Estimates for ideal, clean interfaces

crystal  theory  remark  work of separation [J/m^2]
P-3m1 CaCd2P2(0001) on P21/m ZrSe3(001)  ML-r2SCAN+rVV10  -  0.53
Pm-3m AuZn(100) on Fm-3m Li3Sb(100)  ML-r2SCAN+rVV10  this method failed a lab check: work of separation  1.65
cadmium tin arsenide (110) (I$\bar{4}$2d) grown on carbon(110) (Fd$\bar{3}$m)  ML-r2SCAN+rVV10  -  2.44
Pm-3n Mo3Si(100) on I41/amd Zr9S2(001)  ML-r2SCAN+rVV10  -  4.52
tantalum disilicide (0001) (P6$_{4}$22) grown on Fe$_{3}$Al$_{2}$Si$_{3}$(001) (P$\bar{1}$)  ML-r2SCAN+rVV10  this method failed a lab check: work of separation  4.24
gold(100) (Fm$\bar{3}$m) grown on aluminum diboride (0001) (P6/mmm)  ML-r2SCAN+rVV10  -  3.28
tungsten(110) (Im$\bar{3}$m) grown on bismuth vanadate (010) (Pbcn)  ML-r2SCAN+rVV10  this method failed a lab check: work of separation  1.96
SrCu$_{2}$O$_{2}$(100) (I4$_{1}$/amd) grown on tungsten disulfide (0001) (P6$_{3}$/mmc)  ML-r2SCAN+rVV10  -  0.69
hafnium oxide (010) (Pbca) grown on bismuth oxyselenide (103) (I4/mmm)  ML-r2SCAN+rVV10  -  1.43
CoPt(001) (P4/mmm) grown on nickel arsenide (10$\bar{1}$1) (P6$_{3}$/mmc)  ML-r2SCAN+rVV10  -  4.26
Al(001) on MoO2(010) (tugarinovite structure)  ML-r2SCAN+rVV10  this method has passed no lab check, and failed one on pairs that react  2.64
titanium aluminide (101)–C-terminated Ti$_{3}$AlC(001) (antiperovskite structure) interface  ML-r2SCAN+rVV10  this method has passed no lab check, and failed one on pairs that react  3.39